Estimated by a model fitted to DFT

* film of V₂B₃ (010) (Cmcm) on AlSb (100) (F4̄3m): surrogate r²SCAN+rVV10 (remark: this method failed a lab check: work of separation) work of separation 2.78 J/m²